Surrogate-model predictions

[ML-predicted r2SCAN+rVV10] Fm-3m YSb(100) on Pm-3m Ca3SnO(100) (remark: this method failed a lab check: work of separation): separation work = 0.81 J/m^2
[ML-predicted r2SCAN+rVV10] Immm Nb3B4(001) on P-4m2 CdZnTe2(100) [zincblende (110)] (remark: this method failed a lab check: work of separation): separation work = 1.95 J/m^2
[ML-predicted r2SCAN+rVV10] Hf(0001) on LaAlO3(10−14) (rhombohedral perovskite structure) (remark: this method failed a lab check: a work of adhesion's change between two substrates): ideal work of separation (W_sep) = 2.4 J/m^2
[ML-predicted r2SCAN+rVV10] ZnGeN2(010) grown on TaON(100): separation work = 2.44 J/m^2
[ML-predicted r2SCAN+rVV10] AlF3(01-12) grown on ErAuSn(110): separation work = 0.96 J/m^2
[ML-predicted r2SCAN+rVV10] P63/mmc Ru(10-10) on R3m NiS(02-21): separation work = 3.17 J/m^2
[ML-predicted r2SCAN+rVV10] TaB2(10-11) grown on SrCaSi(001) (remark: this method failed a lab check: work of separation): separation work = 1.82 J/m^2
[ML-predicted r2SCAN+rVV10] TaGe2(10-11) grown on Po(100): separation work = 1.24 J/m^2